According to ML-r2SCAN+rVV10 with HSE06 band edges, the Mo(110)/Ti-terminated CaTiO$_3$(010) interface has an electron Schottky barrier of 0.30 eV.
At the ML-r2SCAN+rVV10 with HSE06 band edges level, the Cu(001)/SrMoO$_4$(001) interface shows an electron Schottky barrier of 0.80 eV.